Surrogate-model predictions

estimated r²SCAN run on C (Fd-3m), vanadium migration by the interstitial mechanism, diamond-cubic, charge +2 finished: migration barrier = 2.41 eV
estimated HSE06 run on HfO2 (Pca21), empty O lattice site paired with substitutional Na on the Hf site at nearest-neighbour distance (remark: shallow levels aren't counted) finished: transition level below conduction band (+2/+1) = 5.48 eV
ML-HSE06 run on alpha-quartz SiO2 (P3221), nearest-neighbour configuration of the Na_i defect and one N atom in an interstitial position finished: binding energy (positive if they attract) (Fermi level at the valence band's top) = -1.6 eV
surrogate r2SCAN run on BAs, Ge_B–V_B pair in the 0 charge state, zinc-blende finished: migration enthalpy = 3.88 eV